Formula & Symmetry & Method & Energy of formation [eV/atom] \\
\hline
HfZrSi2Sn2O12 & C2 & ML-HSE06 hybrid DFT & -2.68 \\